These calculated values have been blurred a little, so none is exact

| Formula | Symmetry | Case | Method | Remark | Result |
|---|---|---|---|---|---|
| α-Al2O3 | R-3c | La on Al's site next to Mg on Al's site | approximate HSE06 hybrid DFT | the host may rearrange around La_Al–Mg_Al(+1) | E_bind for La_{Al}^1+ + Mg_{Al}^0 -> (La_{Al}–Mg_{Al})^1+ (> 0 is attractive) 0.84 eV |
| o-hafnium dioxide | Pca21 | defect pair of a C atom occupying an O lattice site and an Y atom occupying a Hf lattice site | approximate HSE06 hybrid DFT | - | E_bind for C_{O}^2+ + Y_{Hf}^1- -> (C_{O}–Y_{Hf})^1+ (> 0 is attractive) 0.57 eV |
| beta-gallia | C2/m | defect pair of an Al atom occupying a Ga lattice site and a C atom occupying an O lattice site | approximate HSE06 hybrid DFT | - | E_bind for neutral pair from neutral constituents (> 0 is attractive) -0.46 eV |